| Crystal | Symmetry | System | Method | Remark | Result |
|---|---|---|---|---|---|
| film of W₃Nb on HfSiO₄ | - | - | ML-r2SCAN | a learned potential made the glass | work of separation with slabs frozen at the interface geometry 1.97 J m-2 |
| monoclinic Rh₃F₂ (001) surface | P2₁/m | - | ML-RPBE | - | ΔE_H (RPBE) -0.40 eV |
| Mg6Te5O | C2/m | - | ML-r2SCAN | - | isotropic average of the lattice thermal conductivity tensor at 300 K without isotopic disorder (phonon Boltzmann equation, r2SCAN meta-GGA) 1.59 W/(m K) |
| orthorhombic RaB₄O₇ | Pmn2₁ | native O interstitial (Oᵢ), in the growth that favours it most | ML-r2SCAN with HSE06 band edges | further charges may be stable | formation energy (E_F = E_g/2) 3.75 eV |
| hexagonal YCo₄Ga | P6/mmm | - | ML-r2SCAN | - | formation enthalpy -0.21 eV per atom |
| monoclinic Zn₂V₂O₇(110) with a cubic NiAl(110) overlayer | - | - | ML-r2SCAN+rVV10 with HSE06 band edges | this method failed a lab check | Φ_Bn 0.30 eV |
| YLiO2 | P21/c | - | ML-r2SCAN, quasi-harmonic to first order | - | average linear CTE at 300 K (r2SCAN) 10.1 10⁻⁶/K |
| Sc(0001)/monolayer WSe₂ contact | - | - | ML-r2SCAN+rVV10 | - | unrelaxed interfacial cleavage energy 1.82 J m-2 |
| 4H-SiC(0001) with a V₃Pd overlayer | - | - | ML-r2SCAN | - | interfacial energy per unit area (γ_int) 1.42 J m-2 |
| Ba₀.₅Sr₀.₅Hf₀.₅Ti₀.₅O₃/Sr₀.₅Ca₀.₅Sn₀.₂₅Ti₀.₇₅O₃ heterojunction grown on SrZrO₃(001) | - | - | an ML model of a dielectric-dependent hybrid + SOC | this method failed a lab check | electron barrier from the first layer into the second layer -0.57 eV |
| triclinic Ga₂AlB₃ | P1̄ | Al–B antisite pair, charge: 0 | ML-r2SCAN | - | antisite pair formation energy (nearby sites) 2.12 eV |
| Hf4NbRh | Cmmm | - | ML-r2SCAN | - | ω_p 4.08 eV |
| monoclinic La₂YPu₄Hf₂Te₁₂ | C2/m | - | ML-r2SCAN+rVV10 | - | ω_p 1.22 eV |
| monoclinic BiNb₂SbO₈ (101) surface | P2₁ | - | ML-r2SCAN | - | VBM depth below vacuum 6.56 eV |
| a-Ge₀.₁₂Sb₀.₃₈Te₀.₅ | - | - | ML-r2SCAN+D3 | a learned potential made the glass | estimated electronic band gap ignoring tail states 0.94 eV |
| Ti3VTc4 | Pm-3m | - | ML-PBEsol + SOC | - | electrical resistivity at 300 K 9.0 uOhm cm |
| hexagonal HoMn₃ | P6₃/mmc | neutral Mn vacancy (VMn), Mn-rich | ML-r2SCAN | - | ΔE_f 1.32 eV |
| orthorhombic Ca₄TiMn₄Fe₄Mo₃N₁₆ (001) surface | Pmmn | - | ML-r2SCAN | - | surface energy σ 1.36 J m-2 |
| triclinic C₈H₁₂F₂O | P1̄ | - | ML-r2SCAN+rVV10 | - | m_h* 11.1 m0 |
| TaS₂/monolayer MoSe₂ contact | - | - | ML-r2SCAN+rVV10 | - | unrelaxed interfacial cleavage energy 0.35 J m-2 |
| tetragonal NiMn₂N₂ (111) surface | I4/mmm | - | ML-r2SCAN | - | adsorption energy E_ads of N at the r2SCAN level 0.30 eV |
| orthorhombic CaLa₂O₄ (100) surface | Pnma | from the bulk band edges | ML-HSE06 | - | VBM depth below vacuum 4.96 eV |
| orthorhombic GdRhTiO₅ | Pbam | - | ML-DD-r2SCANH with spin-orbit coupling | - | estimated E_g 2.95 eV |
| a-Ge₀.₃₄Te₀.₆Se₀.₀₆ | - | - | an ML model of a learned potential | - | density 5.22 g/cm^3 |
| Im-3 IrP3(100) on I-42d SiO2(001) | - | - | ML-r2SCAN+rVV10 | this method failed a lab check | separation work 1.55 J m-2 |
| Ba2Ca(BO3)2 | C2/m | Be on B's site | ML-r2SCAN with HSE06 band edges | further charges may be stable | (−/0) level relative to the valence band maximum 1.46 eV |
| Ge(110) with a Cr₃Si overlayer | - | - | ML-r2SCAN with HSE06 band edges | this method failed a lab check | Φ_Bn 0.50 eV |
| monoclinic RbCrUO₆ | P2₁/c | - | ML-r2SCAN+U | - | m_h* 28.1 m0 |
| tetragonal ScRuIrSi₂ (001) surface | I4̄m2 | - | ML-RPBE | - | ΔE_O (RPBE) -1.21 eV |
| Hf5AlVFe4Si5 | P4/mmm | - | ML-r2SCAN | - | elastic shear modulus 109 GPa |
| cubic ordered In₁.₅Ga₀.₅O₃ | Ia3̄ | F-for-O substitution (FO) | ML-HSE06 | further charges may be stable | (0/+) level relative to the valence band maximum 2.74 eV |
| Ba5Ca4CrBRu4 | P4/mmm | - | ML-r2SCAN | - | formation enthalpy -0.02 eV per atom |